Surrogate-model predictions

## hexagonal Re(0001) on orthorhombic K₂SO₄(001)
estimated r2SCAN+rVV10 results
remark: this method failed a lab check: work of separation
ideal work of separation (W_sep): 0.51 J/m^2

## Pnma TiSi(210) on Fd-3m C(100)
estimated r2SCAN+rVV10 results
remark: this method failed a lab check: work of separation
ideal work of separation (W_sep): 2.98 J/m^2

## hexagonal Nb₃S₄(101̄0) on rhombohedral MgCN₂(011̄2)
estimated r2SCAN+rVV10 results
remark: this method failed a lab check: work of separation
ideal work of separation (W_sep): 0.86 J/m^2

## Fd-3m LaRh2(111) on P63/mmc Re(10-11)
estimated r2SCAN+rVV10 results
ideal work of separation (W_sep): 3.62 J/m^2